Surrogate-model predictions

| Formula | Functional | Ideal work of separation [J/m^2] |
|---|---|---|
| ZnF2 (110) (P42/mnm) on top of Cu2CdSnTe4 (101) (I-42m) | ML-estimated r2SCAN+rVV10 | 0.65 |